ML-r2SCAN+U shifted to the HSE06 gap gives zinc iron tin fluoride (ZnFe2SnF12) (Fmmm) an Abbe coefficient of 43.9.
ML-r2SCAN shifted to the HSE06 gap with spin–orbit coupling predicts that KLiPbCl6 (P312) has an Abbe coefficient of 9.9.
ML-r2SCAN+U shifted to the HSE06 gap gives Gd2MgMnO6 (C2/m) an Abbe coefficient of 26.0.
ML-r2SCAN shifted to the HSE06 gap predicts that TmLiS2 (Pnma) has an Abbe coefficient of 17.4.
ML-r2SCAN+rVV10 shifted to the HSE06 gap predicts that C8H4FN2OTl (P2_1/c) has an Abbe coefficient of 14.5.
ML-r2SCAN+rVV10 shifted to the HSE06 gap predicts that SnTeS4 (P2/m) has an Abbe coefficient of 6.3.
ML-r2SCAN shifted to the HSE06 gap with spin–orbit coupling gives francium lead fluoride (Fr3Pb2F7) (I4/mmm) an Abbe coefficient of 22.6.
ML-r2SCAN shifted to the HSE06 gap predicts that silver magnesium fluoride (AgMgF4) (P2_1/c) has an Abbe coefficient of 9.1.
ML-r2SCAN+rVV10 shifted to the HSE06 gap predicts that NpBr4F (I4/m) has an Abbe coefficient of 6.07.
ML-r2SCAN+rVV10 shifted to the HSE06 gap predicts that C3H7BrN6 (C2/m) has an Abbe coefficient of 33.4.
ML-r2SCAN+rVV10 shifted to the HSE06 gap predicts that Cs2PtBr3Cl (Amm2) has an Abbe coefficient of 28.2.
ML-r2SCAN shifted to the HSE06 gap with spin–orbit coupling predicts that Sr2Bi2Si4O13 (C2/c) has an Abbe coefficient of 30.4.
ML-r2SCAN+rVV10 shifted to the HSE06 gap gives BaTe2F10 (C2/c) an Abbe coefficient of 48.3.
ML-r2SCAN shifted to the HSE06 gap gives GdYGeS2O10 (C2/c) an Abbe coefficient of 58.8.
ML-r2SCAN shifted to the HSE06 gap gives gold gallium oxide (AuGa3O6) (P-1) an Abbe coefficient of 22.3.
ML-r2SCAN+rVV10 shifted to the HSE06 gap gives K2Na2GdSI5 (Pmmn) an Abbe coefficient of 24.9.
ML-r2SCAN shifted to the HSE06 gap with spin–orbit coupling gives lead tin fluoride (Pb2SnF8) (C2/m) an Abbe coefficient of 39.1.
ML-r2SCAN+rVV10 shifted to the HSE06 gap gives Si16H24MgN2O8 (P-1) an Abbe coefficient of 22.8.
ML-r2SCAN+rVV10 shifted to the HSE06 gap gives K4IBr3 (P-42m) an Abbe coefficient of 33.6.
ML-r2SCAN shifted to the HSE06 gap predicts that lutetium niobium tungsten oxide (Lu7Nb3W4O30) (P-1) has an Abbe coefficient of 29.7.
ML-r2SCAN+rVV10 shifted to the HSE06 gap gives rubidium bromide (R-3m) an Abbe coefficient of 38.6.
ML-r2SCAN shifted to the HSE06 gap predicts that NaScAs2Se6 (Fdd2) has an Abbe coefficient of 6.5.
ML-r2SCAN shifted to the HSE06 gap predicts that Fr2Si(IO3)6 (R-3) has an Abbe coefficient of 27.2.
ML-r2SCAN+U shifted to the HSE06 gap predicts that AgCa2Mn2Si5O14(OH) (P-1) has an Abbe coefficient of 59.7.
ML-r2SCAN shifted to the HSE06 gap gives cesium sodium hafnium fluoride (CsNa2HfF7) (Immm) an Abbe coefficient of 91.
ML-r2SCAN shifted to the HSE06 gap predicts that yttrium aluminum borate (R32) has an Abbe coefficient of 80.
ML-r2SCAN shifted to the HSE06 gap predicts that Fr2Mg2PbCl4F4 (I4/mmm) has an Abbe coefficient of 37.5.
ML-r2SCAN+rVV10 shifted to the HSE06 gap predicts that rubidium lithium rhenium chloride (RbLiReCl6) (P-31c) has an Abbe coefficient of 20.4.
ML-r2SCAN+rVV10 shifted to the HSE06 gap predicts that C16H17FO (P-1) has an Abbe coefficient of 21.4.
ML-r2SCAN+rVV10 shifted to the HSE06 gap gives Rb3Si2US6 (C2/m) an Abbe coefficient of 9.7.
ML-r2SCAN shifted to the HSE06 gap predicts that Rb2SrBe2Cl8 (R-3m) has an Abbe coefficient of 52.8.
ML-r2SCAN shifted to the HSE06 gap predicts that barium strontium protactinium oxide (BaSrPa2O8) (P1) has an Abbe coefficient of 33.9.